Estimates, from a fitted model

For each compound: ML-estimated index of refraction; ML-estimated highest Raman-active frequency [cm-1]; ML-estimated band gap [eV]
germanium carbide (P6₃mc): 2.8 790 2.80
Co3P4(OH)6: 2.0 2400 2.66
Al₁₆Cd₃Cs₂O₂₈: 1.7 950 5.37
La₂Co(SO₄)₂(TeO₃)₂: 1.8 1100 3.66
Ni2FeNbS6: 3.4 420 0.56
Re₀.₂₅Zr₀.₇₅Br₂.₈₇: 2.1 300 1.78
Cs₆Cr₄RuI₃Br₁₈: 2.1 270 1.43
H0.17La0.83PtO3: 2.4 1000 1.50
Ca₁.₀₃Cu₀.₈₄Mg₀.₁₁₅Fe₀.₀₀₃₇Zn₀.₀₁₁₂C₂O₆ (R-3): 1.7 1500 3.04
CeNdO₃: 2.1 500 2.53
BaH₂SO₅ (C2/c): 1.6 2700 7.37
TbGdO₃: 2.0 600 5.38
LiV₃Ag₂H₂O₁₀: 2.2 1700 2.31
Y2F3: 2.3 440 1.25
MgAsH₄Br₃: 1.8 2000 4.18
SrTi₄Ni₃S₁₂: 3.4 400 0.31